Estimated by a model fitted to DFT

cubic CoSi(100)/PbFCl-type BaHCl(001) junction by estimated r2SCAN+rVV10 (remark: this method failed a lab check: work of separation) → ideal work of separation 0.77 J m-2
Pt3Sn(111) on Ti-terminated 312 MAX-structured Ti3AlC2(0001) by estimated r2SCAN+rVV10 (remark: this method has passed no lab check, and failed one on pairs that react) → ideal work of separation 4.98 J m-2